Estimates, from a fitted model

compound | ML-estimated Young modulus [GPa]
Mg2.99Ho0.01Sb2 (magnesium holmium antimonide) 40.1
YZrTaNbZnC5 305
Ta0.6Zr0.4C0.94 (tantalum zirconium carbide) 496
TiNb4BN4 [Fm-3m, No. 225] 446
YbNiP (ytterbium nickel phosphide) [F-43m, No. 216] 145
La6Al23Os intermetallic 129
Hf0.84Nb0.16C (hafnium niobium carbide) 466
Ta2Pr2Tm6Te14S3 63
Al3Si3Tb 111
YbRhN (ytterbium rhodium nitride) 178
EuEr2Ge2 (europium erbium germanide) 97
Ge2Mn 151
RbBa2CoN2 (rubidium barium cobalt nitride) 36.2
Ho2FeGe2 (holmium iron germanide) 141
Li2Au2S3 (lithium gold sulfide) 39.1
BaLi2Zn2Ge2 (barium lithium zinc germanide) 71